# Predictions of a model fitted to DFT for materials that may not exist

According to ML-DFT (r2SCAN), In1 Pd4 Sc2 Y1 (space group R-3m, no. 166) has a modulus of rigidity (G) of 36 GPa. According to ML-DFT (r2SCAN), Ga3 La4 Mn9 Y2 Zn12 (space group P-4m2, no. 115) has a modulus of rigidity (G) of 43 GPa. According to ML-DFT (r2SCAN), Ba2NiSnGeP (space group Cm) has a modulus of rigidity (G) of 25 GPa. According to ML-DFT (r2SCAN), As4 Ir3 La2 Mg1 (space group P-4m2, no. 115) has a modulus of rigidity (G) of 49 GPa. At the ML-DFT (r2SCAN) level, Ba4Ge11O26 (space group P1) shows a modulus of rigidity (G) of 39 GPa. At the ML-DFT (r2SCAN) level, C1 N2 Sc1 Zr2 (space group C2/m, no. 12) shows a modulus of rigidity (G) of 177 GPa. According to ML-DFT (r2SCAN), Zr4Co2Y5 (space group P-4m2) has a modulus of rigidity (G) of 29 GPa. According to ML-DFT (r2SCAN), Ge1 Ni2 Rh1 Ti2 (space group I-42d, no. 122) has a modulus of rigidity (G) of 66 GPa. At the ML-DFT (r2SCAN) level, S2 Sc3 Se1 (space group R-3m, no. 166) shows a modulus of rigidity (G) of 56 GPa. At the ML-r²SCAN+rVV10 level, Ga1 N1 Zr3 (space group Pm-3m, no. 221) shows a modulus of rigidity (G) of 36 GPa. According to ML-r²SCAN+rVV10, Ga1 O5 Rh1 Sn1 (space group C2/m, no. 12) has a modulus of rigidity (G) of 62 GPa. According to ML-r²SCAN+rVV10, C5H4CdN2O5 (space group C2) has a modulus of rigidity (G) of 12 GPa. According to ML-DFT (r2SCAN), SbAl5 (space group P-1) has a modulus of rigidity (G) of 25 GPa. According to ML-DFT (r2SCAN), Li5AgSe3 (space group C2/c) has a modulus of rigidity (G) of 21 GPa. At the ML-r²SCAN+U level, Co2 Cs1 O18 P6 (space group P-4, no. 81) shows a modulus of rigidity (G) of 26 GPa. At the ML-r²SCAN+rVV10 level, Ag2 Hg1 Pb1 S1 Te3 (space group Cm, no. 8) shows a modulus of rigidity (G) of 10 GPa.